Read every value below as a machine-learned estimate of what the stated method would give, not as a calculation or measurement. Some random noise has been added.

The ML-HSE06 neutral-pair binding energy (positive when the pair is more stable than its separate neutral parts) for a complex of Co occupying one Mo site and La on the Mo sublattice at nearest-neighbour separation in MoS2 (P63/mmc) is 0.9 eV.
ML-HSE06 predicts the pair binding energy (neutral charge states, negative if unbound) for the nearest-neighbour configuration of Mg at a site normally held by Ga and a single Hf interstitial in β-Ga2O3 to be 5.69 eV.
For reference, the ML-HSE06 pair dissociation energy (energy needed to split the neutral pair into isolated neutral defects) for the Cr_i defect with a single H atom replacing O as its nearest neighbour in crystalline InGaZnO4, with Ga and Zn ordered in rows is 1.26 eV.
For substitutional H on the O site directly beside Zn substituting for Si in hafnon, HfSiO4, the neutral binding energy (referenced to the two isolated neutral defects, positive if pairing is favoured) expected from ML-HSE06 is 3.01 eV.
We report the ML-HSE06 complex binding energy (sum of the two neutral formation energies minus that of the neutral pair) for the first-neighbour pair formed by an interstitial Li atom and the Te-on-N substitution in β-Si3N4 as about -0.3 eV.
If ML-HSE06 is used for Sc2O3 (Ia-3) containing the S-on-O substitution and a single Pd interstitial as nearest neighbours, the resulting neutral-state binding energy is 1.11 eV.
For Sc at a site normally held by Al paired with substitutional Be on the Al site at nearest-neighbour distance in LaAlO3 (remark: all defects neutral), the ML-HSE06 pairwise binding energy is about 0.76 eV.
ML-HSE06 | Ni occupying one Mo site and Ni substituting for Mo in adjacent positions in the monolayer MoS2 lattice | binding energy (separated minus paired, all defects neutral) | about 1.99 eV
The ML-HSE06 result for the complex binding energy (sum of the two neutral formation energies minus that of the neutral pair) of the first-neighbour pair formed by one S atom in an interstitial position and one As atom in place of a host N atom in orthorhombic Si2N2O is about 1.45 eV.
For zinc-blende AlAs containing Cl at a site normally held by As and an extra C atom between lattice sites as nearest neighbours, the neutral binding energy (referenced to the two isolated neutral defects, positive if pairing is favoured) expected from ML-HSE06 is 3.05 eV.
